Estimates, from a fitted model

# ML-estimated formation enthalpy [eV per atom]; ML-estimated average atomic volume [Å³ per atom]; ML-estimated thermal conductivity [W/(m K)]; ML-estimated Debye temperature [kelvin]; ML-estimated modulus of compression [GPa]
RbAl₄ -0.08 24.3 30 330 43
SmAsSe₄ -0.93 26.4 1.2 200 38
TlAgS2 -0.19 25.0 1.1 170 46
Sm₆Mn₂₃ -0.11 16.87 3.6 300 78
BiH₃ 0.28 16.32 4.1 150 13
Na₃Li₆Zn₃N₅ -0.42 11.78 3.3 500 62
HfAg₂Br₆ -1.15 28.7 0.43 120 18
Mn₂Pt -0.39 14.53 33 330 130
Al0.85Zn0.15 -0.03 16.66 130 410 76
AlCdSiO₄F -2.92 10.96 3.8 540 130
TbHg₃ -0.46 22.7 21 140 69
Fe₂PbO₄ -1.52 14.20 3.5 300 72
CsBrO2 -0.84 23.8 1.0 150 17
Fe3N2 -0.16 9.61 13 520 190
AgCBr₂ -0.08 24.5 0.50 130 19
BaCeS₃ -2.29 27.6 1.4 250 55
HfAl0.22Zn2.78 -0.31 16.30 23 310 110
ZnGeO3 -1.94 10.09 7.2 490 200
RuPt₃ 0.04 14.66 58 310 280
Be₂TiS₄ -1.28 16.50 2.5 470 73
marcasite RhN₂ 0.21 8.90 68 700 300
BaI2(H2Te)2 -0.64 27.4 1.0 120 13
CdMoN2 -0.30 11.46 17 460 220
NiSe6O13 -0.90 13.85 2.3 300 39